Estimates for ideal, clean interfaces

{"compound": "cubic InP(100) grown on orthorhombic perovskite BaTiO3(100)", "method": "surrogate r²SCAN+rVV10", "work of separation [J m-2]": 1.23}
{"compound": "Sn(100) on a Sr-terminated SrMoO3(001) substrate", "method": "surrogate r²SCAN+rVV10", "remark": "this method has passed no lab check, and failed one on pairs that react", "work of separation [J m-2]": 0.99}
{"compound": "hexagonal AcCl3(10-10) grown on rhombohedral ScBO3(10-14)", "method": "surrogate r²SCAN+rVV10", "work of separation [J m-2]": 0.83}
{"compound": "B2 NdZn(100) grown on cubic LuS(100)", "method": "surrogate r²SCAN+rVV10", "work of separation [J m-2]": 2.02}
{"compound": "P42/mnm RuO2(101) on P63/mmc Be(0001)", "method": "surrogate r²SCAN+rVV10", "work of separation [J m-2]": 4.22}
{"compound": "α-W(110) grown on α-V3S(110)", "method": "surrogate r²SCAN+rVV10", "work of separation [J m-2]": 4.22}
{"compound": "Ti(0001) on a corundum-structured In2O3(11−20) substrate", "method": "surrogate r²SCAN+rVV10", "remark": "this method failed a lab check: a work of adhesion's change between two substrates", "work of separation [J m-2]": 5.47}
{"compound": "orthorhombic NiGe(011) grown on cubic LiCl(100)", "method": "surrogate r²SCAN+rVV10", "remark": "this method failed a lab check: work of separation", "work of separation [J m-2]": 0.27}
{"compound": "hexagonal ScB2(11-20) grown on MoSi2-type OsAl2(101)", "method": "surrogate r²SCAN+rVV10", "remark": "this method failed a lab check: work of separation", "work of separation [J m-2]": 3.55}
{"compound": "tetragonal TaO2(100) grown on orthorhombic Sr3P4(010)", "method": "surrogate r²SCAN+rVV10", "remark": "this method failed a lab check: work of separation", "work of separation [J m-2]": 1.07}
{"compound": "cubic NbN(100) grown on orthorhombic WP2(021)", "method": "surrogate r²SCAN+rVV10", "work of separation [J m-2]": 1.85}
{"compound": "tetragonal Ta2B(001) grown on cubic TiIr3(100)", "method": "surrogate r²SCAN+rVV10", "work of separation [J m-2]": 6.14}